Predictions of a model fitted to DFT for materials that may not exist

Calculations on Ca₅Sn₂Sb₃Pd₅(111) [P4̄, no. 81] with ML-PBEsol yield a surface energy of 0.90 J/m2.

Calculations on orthorhombic AlGaN₂(010) [wurtzite (10-10)] with a cubic Fe(110) overlayer with ML-r²SCAN+rVV10 with HSE06 band edges (remark: this method failed a lab check) yield an electron barrier of 1.94 eV.

Calculations on a PtBi electrode on a-HfO₂ with ML-r2SCAN (remark: a learned potential made the glass) yield a unrelaxed work of separation of 0.21 J/m².

With ML-r2SCAN, we obtain for body-centered cubic Rh(310) a work function of 4.76 eV.